Task: estimate the ML model of a learned potential result for amorphous Al58Si37Ta5 oxide.
Answer: ρ_mass 2.9 g/cm3

Q: What does an ML model of a learned potential give for a-Ge-Se-S-Sb (33 at.% Se, 17 at.% S and 14 at.% Sb, balance Ge)?
A: The ρ_mass is 4.5 g/cm3.

Q: What does an ML model of a learned potential give for amorphous Sr61Si33La6 oxynitride with 8% N?
A: The ρ_mass is 4.1 g/cm3.

Q: What does an ML model of a learned potential give for a-Se-Sb-Ge-As (11 at.% Sb, 10 at.% Ge and 9 at.% As, balance Se)?
A: The ρ_mass is 4.4 g/cm3.

Task: estimate the ML model of a learned potential result for a-Se-Te-Ge (34 at.% Te and 29 at.% Ge, balance Se).
Answer: ρ_mass 4.7 g/cm3

Q: What does an ML model of a learned potential give for amorphous silicon lanthanum scandium oxide (Si0.72La0.16Sc0.12O1.86)?
A: The ρ_mass is 3.1 g/cm3.

Q: What does an ML model of a learned potential give for amorphous Ga7Ge7Te86?
A: The ρ_mass is 5.6 g/cm3.

Task: estimate the ML model of a learned potential result for amorphous Sb61La39 oxynitride with 29% N.
Answer: ρ_mass 5.5 g/cm3